None of the values below was calculated or measured; each is a machine-learned estimate of what the named method would yield. Some random noise has been added.

The short answer is that the ML-predicted r2SCAN interface segregation energy (lowest-energy interface site minus semiconductor bulk site) for the W_i defect at the interface of Si(110) with an overlayer of Ni3Ge (remark: an idealized interface) is -2.5 eV.
The ML-predicted r2SCAN interface segregation energy (lowest-energy interface site minus semiconductor bulk site) for the Na_i defect at the plane of contact between Ti and Ge(110) (remark: an idealized interface) is -0.9 eV.
The short answer is that the ML-predicted HSE06 binding energy (cost of moving the two defects far apart, all species neutral) for the first-neighbour pair formed by substitutional Zn on the Ti site and Au at an interstitial site in anatase TiO2 is 1.4 eV.
The ML-predicted r2SCAN value of the bulk-to-interface transfer energy (dopant energy at the best interface site minus that in the semiconductor) for interstitial Cr at the interface between Li (bcc) and Si(001) (remark: an idealized interface) is -0.8 eV.
If ML-predicted r2SCAN+rVV10 is used for Na(110) on rock salt-type BaO(001) with an amount of S equivalent to 2/3 ML between them (remark: this method failed a lab check: a work of adhesion's change between two substrates), the resulting work of separation (relaxed separated slabs minus the joined interface, per unit area, with the impurity on its preferred side) is 0.5 J/m².
ML-predicted r2SCAN+rVV10 | an interface holding 0.56 ML of S between Ag(111) and ZrO2(-111) (baddeleyite structure) (remark: this method failed a lab check: a work of adhesion's change between two substrates) | relaxed separation work (lower of the values for leaving the impurity on the film or on the substrate) | 0.5 J/m²
Modelling B occupying one Si site at the junction of V3Ge and Si(111) (remark: an idealized interface) with ML-predicted r2SCAN, one finds that the energy of segregation (dopant at the optimal interface site minus dopant in the semiconductor) is -1.7 eV.
